Surrogate-model predictions

According to estimated r2SCAN+rVV10, Pm-3m BaZrO3(110) on C2/m SrBi2O4(100) has a work of separation of 0.7 J/m². At the estimated r2SCAN+rVV10 level, the Cu₂CdGeTe₄(110)/Ca₂Nb₂O₇(110) interface shows a work of separation of 0.4 J/m². At the estimated r2SCAN+rVV10 level, I-42d AgAlS2(101) on Pc Ag2ZnSiS4(010) shows a work of separation of 0.5 J/m². At the estimated r2SCAN+rVV10 level, the ScPd₃(111)/Y₃Ge₄(001) interface shows a work of separation of 2.6 J/m².